Surrogate-model predictions

We ran ML-r2SCAN+rVV10 on Ta(110) (Im-3m) on a Nb4N5(100) (I4/m) substrate and found that its work of separation W_sep is 4.06 J m-2. When ZnGa2O4(110) (Fd-3m) on a NbFeSb(110) (F-43m) substrate is calculated with ML-r2SCAN+rVV10, the work of separation W_sep is 2.28 J m-2. When ZrO2(100) (Pca21) on a BaGeF6(10-10) (R-3m) substrate is calculated with ML-r2SCAN+rVV10, the work of separation W_sep is 0.68 J m-2. When I4/mcm Ta2Si(112) on R-3m Al4C3(0001) is calculated with ML-r2SCAN+rVV10 (remark: this method failed a lab check: work of separation), the work of separation W_sep is 2.27 J m-2. When Cu2MgSiS4(010) (Pmn21) on a RuP2(001) (Pnnm) substrate is calculated with ML-r2SCAN+rVV10, the work of separation W_sep is 1.22 J m-2. When Ga2O3(10-11) (R-3c) on a Sr3BiN(110) (Pm-3m) substrate is calculated with ML-r2SCAN+rVV10, the work of separation W_sep is 1.57 J m-2. We ran ML-r2SCAN+rVV10 on TaB(010) (Cmcm) on a Tm(0001) (P63/mmc) substrate and found that its work of separation W_sep is 4.18 J m-2. When Pbcm TlF(100) on P-3m1 CaMg2As2(0001) is calculated with ML-r2SCAN+rVV10, the work of separation W_sep is 0.56 J m-2. When ZnSe(111)A (F-43m) on a Sr2PdO3(001) (Immm) substrate is calculated with ML-r2SCAN+rVV10, the work of separation W_sep is 0.83 J m-2. When TiN(100) (Fm-3m) on a LaAlO3(11-20) (R-3c) substrate is calculated with ML-r2SCAN+rVV10 (remark: this method failed a lab check: work of separation), the work of separation W_sep is 1.42 J m-2. When Cr3C2(101) (Pnma) on a Mo2B(211) (I4/mcm) substrate is calculated with ML-r2SCAN+rVV10, the work of separation W_sep is 5.32 J m-2. When Li2Te(111) (Fm-3m) on an InP(111)B (F-43m) substrate is calculated with ML-r2SCAN+rVV10, the work of separation W_sep is 0.67 J m-2. We ran ML-r2SCAN+rVV10 on BaTiO3(100) (Amm2) on an AuBr(001) (P42/ncm) substrate and found that its work of separation W_sep is 0.45 J m-2. When Ti3InN(111) (Pm-3m) on a MoP(10-11) (P-6m2) substrate is calculated with ML-r2SCAN+rVV10, the work of separation W_sep is 4.04 J m-2. When Pt(001) on CeO2(110) (fluorite structure) is calculated with ML-r2SCAN+rVV10 (remark: this method failed a lab check: a work of adhesion's change between two substrates), the work of separation W_sep is 1.66 J m-2. When BaPd(010) (Cmcm) on a PrPt2(110) (Fd-3m) substrate is calculated with ML-r2SCAN+rVV10, the work of separation W_sep is 1.82 J m-2. When SrGa4(112) (I4/mmm) on a Pd3Sn(100) (Pm-3m) substrate is calculated with ML-r2SCAN+rVV10, the work of separation W_sep is 3.15 J m-2. When PtCoO2(01-12) (R-3m) on a Mo3Ge(110) (Pm-3n) substrate is calculated with ML-r2SCAN+rVV10, the work of separation W_sep is 3.3 J m-2. We ran ML-r2SCAN+rVV10 on ZrS2(0001) (P-3m1) on a SrCN2(11-20) (R-3m) substrate and found that its work of separation W_sep is 0.41 J m-2. We ran ML-r2SCAN+rVV10 on Fe(111) (Im-3m) on a V3B2(100) (P4/mbm) substrate and found that its work of separation W_sep is 5.12 J m-2. When WP2(111) (Cmc21) on an IrGe(001) (Pnma) substrate is calculated with ML-r2SCAN+rVV10, the work of separation W_sep is 2.97 J m-2. When Nb2AlC(0001) (P63/mmc) on a GaN(111)B (F-43m) substrate is calculated with ML-r2SCAN+rVV10 (remark: this method failed a lab check: work of separation), the work of separation W_sep is 4.83 J m-2. We ran ML-r2SCAN+rVV10 on Pt(100) (Fm-3m) on a ZrC(100) (Fm-3m) substrate and found that its work of separation W_sep is 3.97 J m-2. When Nb2C(100) (Pnma) on a DyH2(110) (Fm-3m) substrate is calculated with ML-r2SCAN+rVV10, the work of separation W_sep is 2.72 J m-2. We ran ML-r2SCAN+rVV10 on PdAs2(110) (Pa-3) on an YSe(100) (Fm-3m) substrate and found that its work of separation W_sep is 1.56 J m-2. When DyH2(110) (Fm-3m) on a Ta2Se(001) (P4/nmm) substrate is calculated with ML-r2SCAN+rVV10, the work of separation W_sep is 0.86 J m-2. When I4/m Ti5Se4(110) on Fd-3m Lu2Ti2O7(110) is calculated with ML-r2SCAN+rVV10 (remark: this method failed a lab check: work of separation), the work of separation W_sep is 1.01 J m-2. When ZrB2(10-11) (P6/mmm) on a Ba2PbO4(112) (I4/mmm) substrate is calculated with ML-r2SCAN+rVV10 (remark: this method failed a lab check: work of separation), the work of separation W_sep is 2.92 J m-2. When Pm-3m Cu3Au(111) on P63/mmc Ru(0001) is calculated with ML-r2SCAN+rVV10, the work of separation W_sep is 4.14 J m-2. When Cu(100) (Fm-3m) on a LaRh2(110) (Fd-3m) substrate is calculated with ML-r2SCAN+rVV10, the work of separation W_sep is 3.13 J m-2. When Mo(100) (Im-3m) on a Ti3AlC2(0001) (P63/mmc) substrate is calculated with ML-r2SCAN+rVV10, the work of separation W_sep is 4.25 J m-2. When Nb4AlC3(0001) (P63/mmc) on an AlAs(110) (F-43m) substrate is calculated with ML-r2SCAN+rVV10 (remark: this method failed a lab check: work of separation), the work of separation W_sep is 2.7 J m-2.